Approximate values from a learned model for possibly hypothetical materials (not first-principles results).

Within an ML model of the study of a defect (r2SCAN, against HSE06's band edges), N on C's site in CaC2 (P-6m2) (remark: further charges may be stable) is found to have a defect's formation energy in mid-gap, under the growth that favours it of -0.63 eV.